# ML estimates for possibly hypothetical materials

I4/mmm In(101) on Fddd RuAl2(111) by ML-r2SCAN+rVV10 (remark: this method failed a lab check) → W<sub>sep</sub> 1.8 J/m²
Tb<sub>3</sub>ThC<sub>2</sub> (R-3m, no. 166), (01-18) facet by ML-r2SCAN → surface energy γ 1.0 J/m²
Nb<sub>2</sub>PSe<sub>10</sub> (P2<sub>1</sub>2<sub>1</sub>2, no. 18) by ML-r2SCAN and r2SCAN+rVV10 → static dielectric constant κ 8
amorphous germanium-arsenic-tellurium (9 at.% Ge, 58 at.% As and 33 at.% Te) by ML-r2SCAN+rVV10 (remark: a learned potential made the glass) → formation energy E<sub>f</sub> 0.1 eV/atom
LaNi<sub>3</sub>Cu (Imma, no. 74) by ML-r2SCAN → predicted band-gap energy 0.0 eV
R-3m Th<sub>3</sub>N<sub>4</sub>(0001)/Immm Rb<sub>2</sub>PtS<sub>2</sub>(001) interface by ML-r2SCAN+rVV10 (remark: this method failed a lab check) → W<sub>sep</sub> 0.3 J/m²
Ba2(BO3)Cl (P-3m1) by ML-r2SCAN → κ<sub>L</sub> (avg., isotopically pure, 300 K, r2SCAN-BTE) 1.8 W/(m K)
IrSn<sub>2</sub>/Si(001) contact by ML-r2SCAN with HSE06 band edges (remark: this method failed a lab check) → Schottky barrier height for electrons 0.7 eV
Mn5Sb4 (I4/m) by ML-r2SCAN → bulk elastic modulus 42 GPa
MgSc<sub>4</sub>Ti<sub>4</sub>O<sub>15</sub> (P3c1, no. 158) by ML-r2SCAN → predicted band-gap energy 3.4 eV
BL PbAs<sub>2</sub>Te<sub>4</sub> by ML-r2SCAN+rVV10 (remark: this method failed a lab check) → work of separation W<sub>sep</sub> 0.34 J/m²
NbCrN on Si(111), with segregated S by ML-r2SCAN with HSE06 band edges (remark: this method failed a lab check) → Schottky barrier height for electrons 0.4 eV
K<sub>4</sub>CaCu<sub>2</sub>O<sub>4</sub> (P4<sub>1</sub>2<sub>1</sub>2, no. 92), (101) facet by ML-r2SCAN+U+rVV10 → ionization potential 2.4 eV
amorphous Ge16Si11Te57Se16 by an ML model of a learned potential → mass density ρ<sub>m</sub> 4.7 g/cm3
amorphous arsenic-tellurium-selenium (18 at.% As, 28 at.% Te and 54 at.% Se) by ML-r2SCAN+D3 (remark: a learned potential made the glass) → predicted electronic gap not counting tail states 1.2 eV
TiAl3 on ZnS(110) by ML-r2SCAN → areal energy density of the interface 0.8 J/m²
amorphous In58W21Ge21 oxide by ML-r2SCAN (remark: a learned potential made the glass) → zero-frequency dielectric constant 14
Sb2V3(ThO4)6 (P1) by ML-r2SCAN+U → bulk elastic modulus 136 GPa
amorphous Te90Ti10 oxide by ML-r2SCAN+rVV10 (remark: a learned potential made the glass) → material density 5.4 g/cm3
In<sub>x</sub>Ga<sub>1−x</sub>As (x = 0.9375)/GaAs<sub>1−x</sub>P<sub>x</sub> (x = 0.875), strained to GaP (001) by ML-HSE06 with spin–orbit coupling (remark: this method failed a lab check) → CBO (second layer relative to the first layer) 0.9 eV
Nb(110) on Ta2O5(111) (B-type pentoxide structure) by ML-r2SCAN+rVV10 with HSE06 band edges → Schottky barrier height for electrons 0.7 eV
CrScTe (P4/nmm, no. 129) by ML-r2SCAN → predicted band-gap energy 0.0 eV
tungstic oxide (Pbcm, no. 57), Ni<sub>W</sub> center by an ML model of the study of a defect (r2SCAN, against HSE06's band edges) (remark: further charges may be stable) → E<sub>form</sub> (mid-gap Fermi level, growth conditions favoring the defect) 4.5 eV
Si2AsP (R3m) by ML-r2SCAN+rVV10 → effective mass of holes 0.4 mₑ